Estimates, from a fitted model

For each compound: ML-estimated highest zone-centre phonon frequency [cm⁻¹]; ML-estimated Debye temperature [K]; ML-estimated formation enthalpy [eV atom⁻¹]; ML-estimated bulk modulus [GPa]; ML-estimated room-temperature thermal conductivity [W/(cm K)]
Cs$_{2.43}$Mn$_{3}$Ni$_{0.57}$O$_{8}$ = 735 290 -1.9 58 0.0173
Na$_{6}$Ge$_{2}$Mo$_{3}$O$_{16}$ = 951 370 -2.1 49.7 0.0203
Fe$_{0.4364}$Mn$_{0.6546}$Sc$_{1.908}$O$_{4}$ = 685 560 -3.2 172 0.052
Na$_{0.8}$Li$_{0.2}$H = 746 530 -0.31 22.4 0.0436
K$_{0.6}$Rb$_{0.4}$AuCl$_{4}$ = 372 130 -1.0 14.3 0.0070
Sr$_{3}$NiPtSe$_{6}$ (R$\bar{3}$c, rhombohedral) = 235 210 -1.3 48.4 0.0068
HfGe$_{2}$Se$_{6}$ = 303 190 -0.70 26.4 0.0154
Al$_{4}$SNF$_{15}$ = 1106 400 -3.1 33.4 0.0228
BGa$_{3}$ = 641 350 -0.02 85 0.376
Cu$_{2}$CaSnS$_{4}$ = 361 260 -0.9 57 0.0159
Ca$_{2}$S$_{6}$O$_{11}$ = 1101 280 -1.8 21.6 0.0261
Fe$_{2}$W$_{3}$O$_{8}$ = 778 380 -1.8 154 0.053
Ir0.22Cr0.78O2 = 780 600 -1.8 254 0.120
K3CaVB2S8 = 844 250 -1.2 23.9 0.0106
Mg$_{4}$Cd$_{10}$Se$_{5}$S$_{9}$ = 334 220 -1.0 56 0.0308
Cd$_{0.75}$Pd$_{0.25}$ = 156 210 -0.30 86 0.90
SnGe$_{4}$Te$_{3}$S$_{4}$ = 370 180 -0.31 24.4 0.0086
KAgGa2 = 232 220 -0.16 33.6 0.079
Mg3B2IrO8 = 1264 570 -2.5 146 0.054
SrMgH4 = 1377 470 -0.45 44.0 0.0420
BPdF5 = 1026 250 -2.3 17.9 0.0311
In$_{6}$Co$_{3}$CuSe$_{13}$ = 250 200 -0.54 38.1 0.0209
Al3Sb (Pm-3n) = 313 300 -0.03 59 0.279
AgSe$_{2}$Cl = 262 150 -0.27 24.5 0.0052